Neural-network predictions for possibly hypothetical materials (not calculations).

| Formula | Symmetry | System | Method | Remark | Transition level above valence band (0/-1) [eV] |
|---|---|---|---|---|---|
| Ga2S3 | #9 | fluorine at the sulfur position (F_{S}) | ML-HSE06 | further charges may be stable | 2.0 |